Estimated by a model fitted to DFT

## Ca (111)/Mo-terminated Mo3Si (110) interface
surrogate r2SCAN+rVV10 results
remark: this method has passed no lab check, and failed one on pairs that react
work of separation: 2.34 J/m^2

## P6/mmm VB2 (10-11)/P-62m SrP (10-10)
surrogate r2SCAN+rVV10 results
remark: this method failed a lab check: work of separation
work of separation: 2.08 J/m^2

## Pm-3m ScAl3 (111)/P6_3/mmc Na3P (10-10)
surrogate r2SCAN+rVV10 results
remark: this method failed a lab check: work of separation
work of separation: 0.66 J/m^2

## Pm-3m LuMg (110)/Fm-3m TaC (100)
surrogate r2SCAN+rVV10 results
work of separation: 2.78 J/m^2

## P6/mmm MgB2 (10-10)/Pm-3m TmTl (111)
surrogate r2SCAN+rVV10 results
work of separation: 2.88 J/m^2

## Pm-3m ErMg (111)/Cmcm TlI (010)
surrogate r2SCAN+rVV10 results
remark: this method failed a lab check: work of separation
work of separation: 1.56 J/m^2

## Ibam V6Si5 (010)/Pnnm CuSe2 (010)
surrogate r2SCAN+rVV10 results
work of separation: 2.95 J/m^2

## Cu (111)/Y2Si2O7 (111) interface
surrogate r2SCAN+rVV10 results
remark: this method failed a lab check: a work of adhesion's change between two substrates
work of separation: 0.79 J/m^2

## Pm-3m TmAu (110)/Fm-3m YSb (100)
surrogate r2SCAN+rVV10 results
work of separation: 1.39 J/m^2

## P2_1/m Ir4Si5 (100)/R3m BaTiO3 (11-20)
surrogate r2SCAN+rVV10 results
remark: this method failed a lab check: work of separation
work of separation: 0.99 J/m^2

## Mo (110)/NiSi2 (111) interface
surrogate r2SCAN+rVV10 results
remark: this method has passed no lab check, and failed one on pairs that react
work of separation: 3.87 J/m^2

## P6_3/mmc Al5C3N (0001)/Fd-3m ZnGa2O4 (111)
surrogate r2SCAN+rVV10 results
work of separation: 2 J/m^2

## C2/m TiO (20-1)/P6/mmm YGa2 (0001)
surrogate r2SCAN+rVV10 results
work of separation: 1.96 J/m^2

## R-3m B (10-11)/P6_3mc MgTe (10-10)
surrogate r2SCAN+rVV10 results
work of separation: 1.35 J/m^2

## P63/mmc Pt2B(0001) on R-3m B(10-11)
surrogate r2SCAN+rVV10 results
remark: this method failed a lab check: work of separation
work of separation: 3.73 J/m^2

## Cmce CoGe2 (110)/Pnma LaLuO3 (100)
surrogate r2SCAN+rVV10 results
remark: this method failed a lab check: work of separation
work of separation: 1.62 J/m^2